compound; space group; system; theory; remark; result
BaSr11V24O72; Pm; (010) surface, from the bulk band edges; ML-HSE06 hybrid DFT; -; ionisation energy 8.55 eV
rhombohedral Sb(0001)/cubic K2Te(110); -; -; ML-r2SCAN+rVV10 with HSE06 band edges; this method failed a lab check; barrier height ΦBn 1.40 eV
orthorhombic Ca6AgIn intermetallic; I222; -; ML-r2SCAN meta-GGA; -; incompressibility 23.8 GPa
orthorhombic calcium thallium aluminum oxide (CaTlAlO4); Pnma; -; ML-r2SCAN meta-GGA; -; rigidity modulus 53 GPa